Output of a DFT surrogate for known or invented materials (not first-principles results).

* Ga11In54 in P-6: ML-r2SCAN meta-GGA formation energy per atom 0.03 eV/atom
* Ga7MnGd6Ce2O24 in P2_1/c: ML-r2SCAN meta-GGA incompressibility 178 GPa
* PuInK2O6(311) slab in Fm-3m: ML-r2SCAN meta-GGA valence band maximum below the vacuum level 4.96 eV
* CoB2Au in I4/mmm: ML-r2SCAN meta-GGA estimated band gap 0.00 eV
* P3121 BeF2(10-10) on C2/c Ta2O5(110): ML-r²SCAN+rVV10 with HSE06 band edges ΔE_v (BeF2 relative to Ta2O5) -3.30 eV
* scandium chromite (ScCrO3) in R3c: ML-r2SCAN meta-GGA incompressibility 207 GPa
* HfTeSe in P3m1: ML-r²SCAN+rVV10 formation energy per atom -1.26 eV/atom
* AlRe4Hf5 in P4/mmm: ML-r²SCAN, from the Fermi surface average Drude plasma frequency 4.96 eV
* Al2CuAgO4 in P-6m2, Al_Cu: ML-r²SCAN with HSE06 band edges (remark: further charges may be stable) (+/0) level relative to the valence band maximum 1.68 eV
* Sr2ZrFeNiRhC4 in I-4m2: ML-r2SCAN meta-GGA modulus of rigidity 53 GPa
* Nb2CuLi2O7 in C2/c: ML-r²SCAN+rVV10 estimated band gap 1.31 eV
* zirconium (Zr) in P6_3/mmc, dilute solid solution of scandium: ML-r2SCAN meta-GGA dissolution energy from the elemental solute -0.02 eV
* Ca(111) bonded to YOF(0001): ML-r²SCAN+rVV10 with HSE06 band edges Schottky barrier height for electrons 1.18 eV
* amorphous Zn70Co30 oxide: ML-r2SCAN meta-GGA (remark: a learned potential made the glass) static dielectric constant 13.2
* Nd2CoMnO6 in R-3: ML-PBEsol+U static dielectric constant ε_0 25.5
* GaNb2Si3 in Amm2: ML-r2SCAN meta-GGA (remark: without LO-TO splitting) highest phonon wavenumber at q = 0 (without LO–TO splitting) 398 cm-1
* hexagonal AlN(11-20)/orthorhombic Al2TiO5(010) heterointerface: ML-r²SCAN+rVV10 with HSE06 band edges ΔE_v (AlN relative to Al2TiO5) 1.35 eV
* cubic double perovskite strontium zinc tungstate(111) slab, from the bulk band edges: ML-HSE06 hybrid DFT valence band maximum below the vacuum level 5.60 eV
* largely disordered Mn3Ag on amorphous ZrO2: ML-r2SCAN meta-GGA (remark: a learned potential made the glass) unrelaxed work of adhesion 1.87 J/m^2
* cubic Y2O3(110)/cubic BAs(110) heterointerface: ML-r²SCAN+rVV10 with HSE06 band edges ΔE_v (Y2O3 relative to BAs) -3.15 eV
* InAsS3 in Cmc2_1, Cu_i: an ML model of the study of a defect (r²SCAN, against HSE06's band edges) (remark: further charges may be stable) defect formation energy for a midgap Fermi level, minimized over the allowed atomic chemical potentials 0.35 eV
* SnMnRb2Te4(010) slab in Fddd, from the bulk band edges: ML-r²SCAN+rVV10 valence band maximum below the vacuum level 5.03 eV
* Cs16PbCd7I8Br24 in Cm, (001) surface: ML-r2SCAN meta-GGA γ_surf 0.09 J/m^2
* CsGe in I4_1/acd: ML-HSE06 hybrid DFT ε_inf 6.83
* K3SiS3 in C2/m: ML-r²SCAN and r²SCAN+rVV10 static dielectric constant ε_0 7.4
* Y3AgHgGeS8 in P-1, S on Y's site, in the growth that favours it most: ML-r²SCAN+rVV10 with HSE06 band edges (remark: further charges may be stable) defect formation energy at mid-gap 1.58 eV
* europium digermanide (EuGe2) in Cmmm, (110) facet: ML-r2SCAN meta-GGA WF 3.29 eV
* R-3m PdCoO2(01-12) on I-42d AgInSe2(101): ML-r²SCAN+rVV10 (remark: this method failed a lab check) separation work 0.90 J/m^2
* amorphous Ta2O5–MgO–Al2O3 (57.5 mol% Ta2O5, 33.3 mol% MgO, 9.2 mol% Al2O3): ML-r²SCAN+rVV10 (remark: a learned potential made the glass) gravimetric density 6.85 g cm⁻³
* 1T-TaS2/monolayer PtS2: ML-r²SCAN+rVV10 with HSE06 band edges (remark: this method failed a lab check) Schottky barrier height for electrons 0.96 eV
* InClS2(11-20) slab in R3m: ML-r²SCAN+rVV10 γ_surf 0.37 J/m^2
* Cr2BaTe4 in Pmmn, calculated at 300 K: ML-r2SCAN meta-GGA isotopically pure lattice thermal conductivity 2.42 W/(m K)